Machine-learning estimates for real and hypothetical materials

YIn3Se6 (P21/m) / ML-r²SCAN / magnetic moment per atom: 0.000 μ_B/atom
InxAl1−xAs (x = 0.5)/GaAs heterostructure (substrate: InP(001)) / ML-HSE06 + spin-orbit coupling / estimated energy gap of the second layer: 0.65 eV